Output of a DFT surrogate for known or invented materials.

Compound & Method & n-type Schottky barrier [eV] \\
\hline
Pt(111)–BaO(001) (rock salt structure) interface & ML-r²SCAN+rVV10 with HSE06 band edges & 2.10 \\
Os(0001) on SrF2(110) (fluorite structure) & ML-r²SCAN+rVV10 with HSE06 band edges & 4.16 \\
Ir(111)–Li3PO4(010) (lithiophosphate structure) interface & ML-r²SCAN+rVV10 with HSE06 band edges & 4.75 \\
Pt(001)–BN(0001) (layered boron nitride structure) interface & ML-r²SCAN+rVV10 with HSE06 band edges & 4.06 \\
Ni(111)–Y2O3(110) (bixbyite structure) interface & ML-r²SCAN+rVV10 with HSE06 band edges & 2.45 \\
Au(111)–ZnF2(100) (rutile structure) interface & ML-r²SCAN+rVV10 with HSE06 band edges & 1.29 \\
Cu(111) on Y2Si2O7(111) (thortveitite structure) & ML-r²SCAN+rVV10 with HSE06 band edges & 2.55 \\
Sc(0001)–MgO(110) (rock salt structure) interface & ML-r²SCAN+rVV10 with HSE06 band edges & 2.01 \\
In(101)–LiYF4(112) (scheelite structure) interface & ML-r²SCAN+rVV10 with HSE06 band edges & 3.64 \\
Ru(0001)–Ca-terminated CaZrO3(010) (orthorhombic perovskite structure) interface & ML-r²SCAN+rVV10 with HSE06 band edges & 2.07 \\
Zn(0001)–LiTaO3(10−10) (lithium niobate structure) interface & ML-r²SCAN+rVV10 with HSE06 band edges & 0.93 \\
Ta(110)–Sn-terminated CaSnO3(010) (orthorhombic perovskite structure) interface & ML-r²SCAN+rVV10 with HSE06 band edges & 0.64 \\
CoAl(110)–BaWO4(101) (scheelite structure) interface & ML-r²SCAN+rVV10 with HSE06 band edges & 2.32 \\
Sb(0001)–KBr(001) (rock salt structure) interface & ML-r²SCAN+rVV10 with HSE06 band edges & 3.12 \\
Fe(110)–Y2SiO5(−111) (X2 oxyorthosilicate structure) interface & ML-r²SCAN+rVV10 with HSE06 band edges & 2.68 \\
Pd(111)–HfO2(001) (baddeleyite structure) interface & ML-r²SCAN+rVV10 with HSE06 band edges & 2.29 \\
CuAu(101)–Sr-terminated SrHfO3(101) (orthorhombic perovskite structure) interface & ML-r²SCAN+rVV10 with HSE06 band edges & 2.98 \\
Pt3Sn(111)–Al2O3(0001) (corundum structure) interface & ML-r²SCAN+rVV10 with HSE06 band edges & 5.59 \\
Cu(111)–Mg-terminated KMgF3(001) (cubic perovskite structure) interface & ML-r²SCAN+rVV10 with HSE06 band edges & 4.87 \\
Re(0001)–NaF(001) (rock salt structure) interface & ML-r²SCAN+rVV10 with HSE06 band edges & 4.17 \\
Pb(111) on SrSnO3(001) (orthorhombic perovskite structure) & ML-r²SCAN+rVV10 with HSE06 band edges & 0.25 \\
Al(111)–C(110) (diamond structure) interface & ML-r²SCAN+rVV10 with HSE06 band edges & 4.15 \\
Sb(0001)–Y2O3(110) (bixbyite structure) interface & ML-r²SCAN+rVV10 with HSE06 band edges & 3.21 \\
Au(001)–GeO2(0001) (quartz structure) interface & ML-r²SCAN+rVV10 with HSE06 band edges & 0.61 \\